A fitted model's guesses for real and hypothetical materials (not simulated directly)

compound	functional	remark	n-type Schottky barrier [eV]
interface between RhTe2 and AlGaN2(10-10)	ML-r2SCAN with HSE06 band edges	this method failed a lab check	2.20